Al4V11 (P4_2/mnm, tetragonal) by ML-r2SCAN meta-GGA => charge-current spin polarization P_j -5 %
WCuO4 (P-1, triclinic), at 300 K by ML-r2SCAN+U => phonon frequency below which 50% of the heat is carried 53.4 cm^-1
BiZn2 (I4/mmm) by ML-r2SCAN meta-GGA => luminous transmittance of a 10 nm thick film 13.9 %
Cr2Sm6O15 (Ccc2, orthorhombic) by ML-r2SCAN meta-GGA => total infrared absorption intensity 18349 km/mol